a-Al2O3 with a crystalline Cr3Ta overlayer | ML-r2SCAN meta-GGA (remark: a learned potential made the glass; this method failed a lab check) | effective metal work function 4.04 eV